{"compound": "Bi in Ag at 600 K", "method": "ML-r²SCAN", "Gibbs free energy of grain boundary segregation [eV]": -0.33}